Learned estimates of DFT results for known or invented materials

amorphous SiO2-doped GeO2 (11 mol% SiO2) by ML-r²SCAN (remark: a learned potential made the glass) => zero-frequency dielectric constant 5.37
Cu2CdSiTe2Se2 in Fmm2, #42, Cd-site In by ML-r2SCAN+rVV10 with HSE06 band edges (remark: further charges may be stable) => (+1/0) thermodynamic transition level above the valence band edge 0.99 eV
KNpS4 in C2/c, #15 by ML-HSE06 => estimated energy gap 1.51 eV
LiZn4P3 in R-3m, #166 by ML-r²SCAN => static k value 32.6
BaZn3BAlO7 in P6_3mc, #186, (10-12) face, from the bulk band edges by ML-HSE06 => VBM depth below vacuum 7.01 eV
R-3c InF3(01-12)/P3_221 SiO2(10-11) stack, coincidence cell 3 by ML-r2SCAN+rVV10 with HSE06 band edges => band offset VBM(InF3) − VBM(SiO2) -1.71 eV
Co5Te4 in P2_1/c, #14, (001) face by ML-r2SCAN+rVV10 => E_vac − EF 4.51 eV
ErSb/Si(100) contact, with interfacial Ba by ML-r²SCAN => γ_int 0.84 J m-2